{"compound": "MoPt₂Si₃/indium phosphide (100)", "method": "ML-r2SCAN", "interface energy [J/m²]": 0.79}
{"compound": "β-Al₀.₂₅In₀.₅Ga₁.₂₅O₃–β-Al₀.₂₅Ga₁.₇₅O₃ heterointerface grown on β-Al₀.₅Ga₁.₅O₃(001)", "method": "an ML model of a dielectric-dependent hybrid + spin-orbit coupling", "remark": "this method failed a lab check", "hole barrier from the first layer into the second [eV]": 0.24}
{"compound": "glassy Ge₄₆Te₂₇S₂₇", "method": "ML-r²SCAN+rVV10", "remark": "a learned potential made the glass", "formation energy [eV/atom]": -0.06}
{"compound": "K5HCl4", "space_group": "Immm", "method": "ML-r²SCAN+rVV10", "mean electron effective mass [electron masses]": 0.89}
{"compound": "melt-quenched amorphous Ti₆₅Mo₃₅", "method": "ML-r2SCAN", "remark": "a learned potential made the glass", "formation energy [eV/atom]": 0.12}
{"compound": "titanium trisulfide (10-1) with a hexagonal molybdenum disulfide (0001) overlayer", "method": "ML-r²SCAN+rVV10 with HSE06 band edges", "valence offset (film less substrate) [eV]": -0.11}
{"compound": "Hg0.5Cd0.5Se0.6875Te0.3125/AlAs0.5625Sb0.4375 on InP(001)", "method": "ML-HSE06 + spin-orbit coupling", "remark": "this method failed a lab check", "hole barrier from the first layer into the second [eV]": 0.04}
{"compound": "Ba2TiS4", "space_group": "P21/m", "system": "Al on Ti's site, in the growth that favours it most", "method": "ML-r²SCAN+rVV10 with HSE06 band edges", "remark": "further charges may be stable", "formation energy with Fermi level in mid gap [eV]": 0.11}